Estimates, from a fitted model

# ML-estimated average volume per atom [Å³ per atom]; ML-estimated Debye temperature [K]
YbAl3Cd4O10 (ytterbium aluminum cadmium oxide): 12.14 431
MoRhSi: 13.71 443
ILaN2O2Si2: 17.17 332
Bi2Cu2O4PrSe2: 17.13 233
H14C5Br2Hg2Cl4: 14.33 158
B2Ir5Sc2Sn: 13.85 340
AlV6MoO14 (aluminum vanadium molybdenum oxide): 10.58 575
Al6AuP4Y2: 19.71 367
ScGaTe3 (scandium gallium telluride) (space group Cmc21): 30.2 190
Ba4N3SSc: 24.6 215
PPtTb: 18.79 267
Cl6Cu2IIn: 26.2 156
Na0.8Li0.2NH2: 10.13 425
LiPdCl6 (lithium palladium chloride): 22.8 195
Li-Al-Pd compound LiAl3Pd: 15.61 444
F11K2SbSeTi: 16.33 236
magnesium peroxide: 9.47 816
Na6SnO5 (sodium tin oxide): 13.47 444
CsO8Sb2V: 15.90 335
CeY3O (cerium yttrium oxide): 24.9 267
AgNb4O17P2Tl3: 14.60 321
As4Cl6Hg6Sn: 25.9 151
HfOsSO7: 13.50 327
Co1.02Te0.66S0.34: 16.78 255